Formula  Symmetry  Theory  E_form [eV atom⁻¹]
Cd3Ge15Rh14  F-43m, cubic  ML-r²SCAN+rVV10  -0.40
NaGd2TeMoSe4  C2/m, monoclinic  ML-r²SCAN+D4  -1.49
Cu3NiO6  Cmmm  ML-r²SCAN+U  -0.67
Y6Ge4SiTe  P21/m, monoclinic  ML-vdW-DF3-opt2  -1.03